Within ML-r2SCAN, RbSm2AgSe4 [Cmcm] is found to have a bulk modulus K of 44.7 GPa.

Within ML-r2SCAN, the (100) orthorhombic cesium rubidium tin iodide CsRbSn2I6 surface [Pmc2_1] is found to have a surface energy γ of 0.09 J/m².

Pnma SrV2O6(001) on Fd-3m La2Zr2O7(110) was studied in ML-r2SCAN+rVV10 with HSE06 band edges, where its band offset VBM(SrV2O6) − VBM(La2Zr2O7) equals -0.54 eV.

Within ML-r2SCAN, monoclinic S6ScSiY2 [P2_1/c] is found to have a predicted band gap of 0.55 eV.

Within ML-r2SCAN, tetragonal BiClCsF3 [I-42m] is found to have an optical dielectric constant of 2.92.

an YPd3/AlAs (001) stack was studied in ML-r2SCAN with HSE06 band edges (remark: this method failed a lab check), where its n-type barrier height equals 0.82 eV.

Within ML-HSE06 with spin-orbit coupling where it matters, over all directions, trigonal GeMnO6Th [P312] (carriers: electrons) is found to have an effective mass of electrons of 3.6 m₀.

Pt (100)/PdSe2 monolayer was studied in ML-r2SCAN+rVV10 with HSE06 band edges (remark: this method failed a lab check), where its n-type barrier height equals 0.96 eV.